Machine-learning estimates, not calculations

Formula & Functional & Remark & W$_{sep}$ [J/m²] \\
\hline
Ce(001) deposited on ilmenite-type MgTiO$_3$(10−14) & ML-estimated r2SCAN+rVV10 & this method failed a lab check: a work of adhesion's change between two substrates & 1.69 \\
defect chalcopyrite ZnIn$_2$Te$_4$(100)/defect chalcopyrite ZnAl$_2$Te$_4$(100) interface & ML-estimated r2SCAN+rVV10 & - & 1.2 \\
orthorhombic Ta$_3$N$_5$(110)/cubic MgAl$_2$O$_4$(111) interface & ML-estimated r2SCAN+rVV10 & - & 2.35 \\
cubic LaRh$_2$(100)/body-centered tetragonal In(101) interface & ML-estimated r2SCAN+rVV10 & - & 2.7 \\
orthorhombic InVO$_4$(010)/monoclinic TaON(100) interface & ML-estimated r2SCAN+rVV10 & - & 1.14 \\
cubic CoSi(100)/tetragonal CoPt(001) interface & ML-estimated r2SCAN+rVV10 & - & 3.85 \\
tetragonal TiAl$_3$(112)/hexagonal Nb$_3$Se$_4$(10-10) interface & ML-estimated r2SCAN+rVV10 & - & 1.62 \\
orthorhombic PdGe(111)/bcc Li(100) interface & ML-estimated r2SCAN+rVV10 & - & 2.2 \\
monoclinic Ba$_2$Bi$_2$O$_5$(100)/zircon-type CaCrO$_4$(100) interface & ML-estimated r2SCAN+rVV10 & - & 0.64 \\
tetragonal CuInS$_2$(110)/orthorhombic GdAlO$_3$(001) interface & ML-estimated r2SCAN+rVV10 & - & 1.4 \\
monoclinic Al$_2$O$_3$(100)/tetragonal ThOTe(001) interface & ML-estimated r2SCAN+rVV10 & - & 0.3 \\
Ca(111) deposited on anti-CdI2-type Nb$_2$C(01−12) & ML-estimated r2SCAN+rVV10 & this method has passed no lab check, and failed one on pairs that react & 2.04 \\